Rough figures, taken from calculations and perturbed at random.

Result for a substitutional Si impurity complexed with a substitutional Si impurity in C (Fd3̄m), approximate HSE06 level, metastable transition level below conduction band (-1/-2): 1.73 eV.
For a system consisting of the interface between crystalline CuW and a-HfSiO₄, with 7 interfacial O atoms per nm² (remark: a learned potential made the glass), the approximate r2SCAN unrelaxed work of separation is 1.2 J/m².
Modelling Y₅Si₃ in contact with Si(111), with Ge segregation (remark: this method failed its lab check) with approximate r²SCAN with HSE06 band edges, one finds that the electron barrier is about -0.02 eV.
Density functional theory with approximate HSE06 puts the binding energy (positive if they attract) (between neutral defects) for a N-on-As substitution complexed with a Si-on-As substitution in GaAs at about -0.1 eV.
In approximate HSE06, the conduction band offset (In0.25Ga0.75N less GaN) associated with the interface between In₀.₂₅Ga₀.₇₅N and the GaN(0001) substrate is -0.6 eV.
For the S–vacancy pair moving on the O sublattice in wurtzite BeO (q=0) (remark: At the highest saddle the closed shell isn't the lowest electronic state), approximate r2SCAN gives the top of the highest hop in which the guest moves as 5.19 eV.
With approximate PBE0, the transition level above valence band (-2/-3) for a N-on-B antisite defect complexed with H in an interstitial position in h-BN (P6₃/mmc) (remark: some electrons of N_B–H_i(-3) may be the host's own; N_B–H_i(-3) may not be converged) is about 5.9 eV.
For Se_Si at the a-Ti₀.₅₀Si₀.₅₀/Si contact (sample 3, plane 2, site 2, neighbours: 1 Ti, 4 Si), approximate HSE06+SOC gives the segregation energy from the bulk as about -0.84 eV.
Method: approximate r2SCAN; property: segregation energy at the deepest site; structure: Ir alloyed with C (T = 900 K); value: about -1.5 eV.
With exchange and correlation described by approximate HSE06+SOC, the hole barrier from the first layer into the second for the GaAs–AlₓGa₁₋ₓAs (x = 0.625) heterointerface grown on Al₀.₆₂₅Ga₀.₃₇₅As(001) is 0.3 eV.
Within approximate r²SCAN+rVV10 with HSE06 band edges, the hole barrier from the lower sheet into the upper for a bilayer with WS₂ on top of WSeTe (remark: this method failed a lab check: barrier for holes) comes to 1.15 eV.
Our approximate r²SCAN (VASP, on a learned potential's structure, mesh ang: 32) estimate of the segregation energy per defect for a Ru (112̄1) grain boundary with interstitial S at sites 1 and 2 and substitutional S at both the loose and tight sites is -2.0 eV.
If you need the segregation energy (from the interior of GaAs) for Sc in place of Ga or In at the interface of In0.25Ga0.75As on GaAs(001) (0.78×10¹⁴ per cm²), approximate r2SCAN gives -0.2 eV.
For HfNBr on MoS2 (remark: this method failed a lab check: barrier for holes), the hole barrier from the lower sheet into the upper at the approximate r²SCAN+rVV10 with HSE06 band edges level of theory is 0.71 eV.
Based on approximate HSE06+SOC, the electron barrier from the first layer into the second for the ZnS₁₋ₓTeₓ (x = 0.625)–CdS heterointerface grown on CdS(001) is estimated at -0.89 eV.
